formula, symmetry, system, method, remark, result
Os(0001) on MoO2(100) (tugarinovite structure), -, -, ML-r2SCAN+rVV10, this method failed a lab check, work of separation 2.11 J/m²
MgSc2F8, No. 12, -, ML-r2SCAN+rVV10, -, hole mass 6.2 m_e
BaClF, No. 129, Cl monovacancy (V_Cl), ML-HSE06, further charges may be stable, transition level above valence band (+1/0) 5.47 eV
RhMn2O, No. 160, -, ML-r2SCAN, -, plasma frequency 2.83 eV
Ir, No. 225, dilute Sn solute, ML-r2SCAN, -, heat of solution from its element 0.57 eV
amorphous Al71Y26La3 oxide, -, -, ML-r2SCAN+rVV10, a learned potential made the glass, density 3.87 g/cm³
non-crystalline Sb14Te86, -, -, ML-r2SCAN+D3, a learned potential made the glass, formation energy 0.07 eV/atom
interface between CaSi2 and AlGaSb2(110), -, -, ML-r2SCAN, -, interface energy -0.06 J/m²
Hf8Na16S35, No. 5, -, ML-HSE06, -, estimated band gap 2.55 eV
non-crystalline 26.6La2O3·50.6TiO2·22.8WO3, -, -, ML-r2SCAN+rVV10, a learned potential made the glass, density 5.65 g/cm³
Hg3Te2S, No. 36, -, ML-r2SCAN+rVV10, -, plasma frequency 0.42 eV
hexagonal Zr(10-10) contact to orthorhombic CdP2(100), -, -, ML-r2SCAN+rVV10 with HSE06 band edges, this method failed a lab check, electron barrier 0.89 eV